Surrogate-model predictions

FeCo(110) [Pm3̄m]/K₂PdCl₄(001) [P4/mmm] junction by ML-estimated r²SCAN+rVV10 (remark: this method failed a lab check: work of separation) -> work of separation 0.31 J/m²
Au(001)/TiAl-terminated antiperovskite-structured Ti₃AlN(111) interface by ML-estimated r²SCAN+rVV10 (remark: this method has passed no lab check, and failed one on pairs that react) -> work of separation 3.83 J/m²